Machine-learning estimates, not calculations

estimated r2SCAN+rVV10 predicts that L21 Co$_2$FeAl (100) on tetragonal Hf$_2$Si (211) has a W$_{sep}$ of 4.19 J/m².